Ca3Se2S in P-3m1, (01-11) surface; ML-r2SCAN+rVV10; ionization potential (IP): 4.95 eV
BiScO3/LaAlxSc1−xO3 (x = 0.25) heterostructure, strained to SrTiO3 (001); an ML model of a dielectric-dependent hybrid with spin–orbit coupling (remark: this method failed a lab check); ΔE_v (BiScO3 relative to LaAl0.25Sc0.75O3): 1.00 eV
body-centered cubic elemental silver, single zinc impurity atom; ML-r²SCAN; solution energy relative to the elemental solute: -0.08 eV
cubic FeCo(110)/cubic InAs(110) Schottky contact; ML-r2SCAN+rVV10 with HSE06 band edges (remark: this method failed a lab check); electron Schottky barrier: -0.58 eV
monolayer MoSi2N4 on PdTe2; ML-r2SCAN+rVV10 with HSE06 band edges (remark: this method failed a lab check); electron Schottky barrier: 1.09 eV
amorphous ZrO2-doped La2O3 (23 mol% ZrO2); ML-r²SCAN (remark: a learned potential made the glass); static dielectric constant: 26.7
Nb4FeSi in P4/mcc, (100) surface; ML-r²SCAN; specific surface energy: 2.59 J/m2
tetragonal Ba2Os4ZnGa3 in No. 115; ML-r²SCAN; incompressibility: 92 GPa
tetragonal Zr8Ru3Zn in No. 139; ML-r²SCAN; ΔH_f: -0.38 eV/atom
cubic ScSb(100)/tetragonal BaS3(001) Schottky contact; ML-r2SCAN+rVV10 with HSE06 band edges (remark: this method failed a lab check); electron Schottky barrier: 0.63 eV
KGeNbO5 in P-1, at 300 K; ML-r2SCAN+rVV10; lattice contribution to thermal conductivity in the isotopically pure limit: 3.08 W/(m K)
a-Al2O3-ZrO2-TiO2 (19.1 mol% ZrO2 and 7 mol% TiO2, balance Al2O3); ML-r²SCAN (remark: a learned potential made the glass); static dielectric constant: 10.6